Surrogate-model predictions

Within estimated HSE06, the Zn_Si-O_i complex in 4H-SiC (remark: shallow levels aren't counted) is found to have a +1/0 charge-state transition energy above the VBM of 0.27 eV. Within ML-estimated HSE06, a complex of a germanium atom occupying an aluminum site and tantalum at a lanthanum site in rhombohedral perovskite LaAlO3 (remark: shallow levels aren't counted) is found to have a transition level above valence band (+2/+1) of 4.38 eV. Within ML-HSE06, the 1NN complex of the As_Ga substitutional defect with Ge at a site normally held by Ga in monoclinic Ga2O3 (remark: shallow levels aren't counted) is found to have a location of ε(+3/+1) above the valence band edge of 2.54 eV. F on O's site next to Hf on Mg's site in rock-salt MgO was studied in ML-HSE06 (remark: shallow levels aren't counted), where its transition level above valence band (+1/0) equals 6.2 eV. Within ML-predicted HSE06, a complex of a Ca atom occupying a Si site and a K atom at an interstitial site in α-quartz SiO2 (remark: shallow levels aren't counted) is found to have a 0/-1 thermodynamic level (from VBM) of 2.28 eV. Hf at a site normally held by Al directly beside As substituting for N in 2H-AlN was studied in surrogate HSE06 (remark: shallow levels aren't counted), where its transition level above valence band (+4/+3) equals 0.14 eV. Within estimated HSE06, Al on Hf's site next to B on Hf's site in monoclinic HfO2 (P21/c) (remark: shallow levels aren't counted) is found to have a transition level above valence band (0/-2) of 1.51 eV. Within estimated HSE06, a single Al atom replacing As and Mg substituting for Al side by side in zinc-blende AlAs (remark: shallow levels aren't counted) is found to have a ε(+2/+1) referenced to the valence band edge of 0.06 eV. The Y_Hf-Cl_i pair in hafnon, HfSiO4 was studied in estimated HSE06 (remark: shallow levels aren't counted), where its +1/0 level, VBM-referenced equals 0.99 eV. Within ML-predicted HSE06, the C_i-F_i pair in zinc-blende GaSb (F-43m) (remark: shallow levels aren't counted) is found to have a +1/-1 level relative to the VBM of 0.32 eV. Within ML-HSE06, an In atom occupying a Ga site next to interstitial Mn in wurtzite GaN (remark: shallow levels aren't counted) is found to have a thermodynamic +1/0 level above the valence band of 2.31 eV. As on P's site next to Fe on In's site in zinc-blende InP (F-43m) was studied in estimated HSE06 (remark: shallow levels aren't counted), where its position of the 0/-1 level above the VBM equals 0.73 eV. The 1NN complex of Hf at a site normally held by In with La substituting for In in c-In2O3 was studied in surrogate HSE06 (remark: shallow levels aren't counted), where its +2/+1 thermodynamic level (from VBM) equals 0.12 eV.